About these data: all values are estimated by a machine-learned model of the named method and are neither calculated nor measured. Some random noise has been added.

The impurity-modified work of separation for the Au(111)/Nb-ended aluminium diboride-type NbB2(0001) interface with 11.0 C atoms per square nanometre (remark: not checked against measurements), according to ML-r2SCAN, is 1.2 J/m².
For the relaxed work of separation of a film of Ag(001) on WO2(111) (tugarinovite structure) with Si at 0.85 monolayer coverage at the interface (remark: not checked against measurements), ML-r2SCAN yields 1.3 J/m2.
Turning to the In(101)/VC(110) (rock salt structure) interface after the addition of 8.3e14 Mg atoms per square centimetre (remark: not checked against measurements), the ML-r2SCAN relaxed interfacial work of separation amounts to 1.1 J/m².
System: Ir(001) bonded to TiN(001) (rock salt structure) with an amount of Al equivalent to 0.55 ML in between (remark: this method has passed no lab check, and failed one on pairs that react); functional: ML-r2SCAN+rVV10; work of separation: about 2.5 J/m².
For the relaxed separation energy per unit area of Pt(111) bonded to antifluorite-type Li2O(111) with Cr impurities at 9.5e14 cm⁻² in between (remark: this method failed a lab check: a work of adhesion's change between two substrates), ML-r2SCAN+rVV10 yields 1.7 J/m2.
Based on ML-r2SCAN, the relaxed separation energy per unit area for the Cu(111)/ε-TaN-type TaN(11-20) junction incorporating Cr impurities at 3.8e14 cm⁻² (remark: not checked against measurements) is estimated at 1.12 J/m2.
With exchange and correlation described by ML-r2SCAN+rVV10, the work of adhesion (energy per area to part the interface into relaxed surfaces, leaving the impurity where the energy is lower) for the TiAl(101)/fluorite-type CaF2(111) interface with 3/4 ML of S (remark: this method failed a lab check: a work of adhesion's change between two substrates) is 0.49 J/m2.
The ML-r2SCAN result for the relaxed interfacial work of separation of Ta(110) deposited over 5.8 Cr atoms per square nanometre on rock salt-type NaCl(001) (remark: not checked against measurements) is about 0.3 J/m².
When Ni(111) on N-ended TaN(11-21) (ε-TaN structure) with a sheet density of 4.8e14 O atoms per cm² between them (remark: not checked against measurements) is treated with ML-r2SCAN, the relaxed work of separation (cost per unit area of detaching the film, with the impurity on the more favourable face) is about 1.4 J/m2.
